Machine-learning estimates, not calculations

Cu3Al(100) on a MnSb(10-11) substrate; ML-r2SCAN+rVV10; work of separation: 2.1 J m⁻²
Cmcm SrSn(111) on Im-3m Mo(100); ML-r2SCAN+rVV10; work of separation: 2.4 J m⁻²